Estimates, from a fitted model

# ML-estimated volume per atom [Å³]; ML-estimated total thermal conductivity [W m⁻¹ K⁻¹]; ML-estimated ΔH_f [eV/atom]; ML-estimated Debye temperature [K]; ML-estimated highest Raman-active frequency [cm⁻¹]
SrIn₂Se₄ is 29 1.1 -1.14 196 235
RbLiMoH4O6 is 12.9 1.2 -1.63 275 2373
Ba₂LaAg₄.₈Cu₀.₂S₆ is 23 0.44 -1.22 220 316
TiNi₀.₂Co₀.₈ is 13.5 29 -0.42 383 282
Pd₃₁Ge₁₂ is 14.6 13 -0.50 282 246
Ta₆TbSn₆ is 21 7.5 -0.27 307 260
EuRuPO is 16.8 4.6 -1.97 301 561
RbLi5(PO4)2 is 11.3 1.8 -2.67 515 1137
BaTi₄MnBi₂P₃ is 20 2.5 -0.94 271 405
Er₆H₁₇N₅O₅S is 9.8 2.0 -1.38 380 2635
V₃Gd₂S₂ is 18.3 4.0 -1.16 308 344
Tb₃PtBr₃ is 28 3.0 -1.71 185 201
KCu4AsO4 is 14.5 0.9 -1.01 259 731
NiS2C6N5F5 is 15.2 2.4 -0.48 227 2432
SrC₅PO₅ is 14.3 2.7 -1.28 306 2085
Tm₅Ni₃C₈ is 12.6 13 -0.49 420 1076
Sr₃Al₂Br₂O₅ is 17.2 2.1 -3.18 363 798
Immm TbB2Au2C is 13.6 14 -0.34 290 1136
BaPt₂P₂ is 20 14 -0.93 249 363
Zr₃As is 21 3.3 -0.85 269 282
Ag₂Ca₂Cr₃O₂₃ is 16.5 2.2 -1.11 240 1084
NbVO₅ is 15.0 3.8 -2.60 438 993
Nd₀.₄₈Sr₁.₅₂NiO₄ is 13.0 1.7 -2.43 405 644
C12H12F6Cl4Si is 12.9 1.8 -0.60 199 3219
AlCuCI4O is 33 1.1 -0.65 122 1158
La₇Sb₁₁Cl₄ is 29 11 -1.45 236 195
MnNb₄O₈ is 11.8 2.8 -2.61 471 732
Y₂Te₂O is 25 1.9 -2.42 228 432
Ce3In2I2 is 33 1.0 -1.05 163 169
SnSb2F12 is 15.1 1.3 -2.33 228 706
AsBr₄Cs is 36 0.37 -1.02 117 248
Eu₉Mn₄Bi₉ is 33 1.3 -0.83 153 167